Dy3NiAlS7 [P63], Be on Al's site by ML-r²SCAN with HSE06 band edges (remark: further charges may be stable; 4f levels left out) => E(-1/0) - E_VBM 0.4 eV
Rh2Si2O7 [C2/c], interstitial Si by ML-r²SCAN with HSE06 band edges (remark: further charges may be stable) => E(-1/0) - E_VBM 2.5 eV
InP [F-43m, no. 216], Ta-for-In substitution by ML-HSE06 (remark: further charges may be stable) => E(-1/0) - E_VBM 1.7 eV
Ga2Ti2SiO9 [C2/m], Si vacancy by ML-r²SCAN with HSE06 band edges (remark: further charges may be stable) => E(-1/0) - E_VBM 1.8 eV